* ScPt4Ga in C2/m: ML-DFT-r2SCAN minimum unscreened plasma energy over polarizations 4.12 eV
* La4Ti2Si2CN3O8 in P-1: ML-DFT-r2SCAN elastic constant C66 77.9 GPa
* C₄H₇ClN₂Na₂O₄S in Imma, No. 74: ML-r2SCAN+rVV10 F_vib including zero-point energy at 298 K 152 meV per atom
* TbPTe in Pnma, No. 62: ML-DFT-r2SCAN width of the widest forbidden frequency range between phonon bands 67 cm-1
* interface between Li(110) and YVO₄(110): ML-r2SCAN+rVV10 (remark: this method failed a lab check) work of adhesion (limited to the metal's work of cohesion) 0.99 J m-2
* Ca2PdNi in P4/mmm: ML-DFT-r2SCAN CIELAB lightness 83.7
* ZnIn₆Br₈ in R-3, No. 148: ML-DFT-r2SCAN r2SCAN Eg w/o SOC 2.31 eV
* La₃Fe₂CoPd₁₁ in P4₂mc, No. 105: ML-DFT-r2SCAN atomic volume 17.9 Å³ per atom
* fcc Co(100)/BaAu₂P₄(011) interface: ML-r2SCAN+rVV10 d_min (film–substrate) 2.26 Å
* Ba6P3N in P21/c: ML-r2SCAN+rVV10 E_CB2 − E_CB1 0.31 eV
* amorphous Si75Zr17Al5Sr3 oxide: ML-r2SCAN with HSE06's shift (remark: a learned potential made the glass; this method failed a lab check) RI at 633 nm 1.580
* SnBr₄ (tin(IV) bromide) in I4₁/a, No. 88: ML-DFT-r2SCAN estimated direct gap Eg,dir with spin-orbit coupling included 2.53 eV